Rough figures, taken from calculations and perturbed at random

approximate r²SCAN predicts that Ru interstitial migration in cubic indium oxide In2O3 (space group No. 206) (bixbyite, net charge +4, unpaired electrons: 2) (remark: The lowest form's or the saddle's largest moves, in the smaller cell and then in HSE06, add up to over 0.8 Å, so HSE06's value is less sure) has a migration barrier (in all three dimensions) of 1.44 eV.
approximate r²SCAN gives migration of the La(Al)–Vac(Al) pair in hexagonal aluminum nitride AlN (space group No. 186) (wurtzite, triply negative) a migration barrier (within the (0 0 1) plane) of 3.8 eV.